# ML estimates for materials that may not exist

When Np migration by the vacancy mechanism in CsNpO4 in P4/mmm (charge: 2, path: the easiest) is calculated with ML-HSE06 on a learned potential's paths, the migration barrier is 2.35 eV.

We ran ML-r²SCAN on triclinic MgLa5F17 in P1 and found that its static permittivity is 13.4.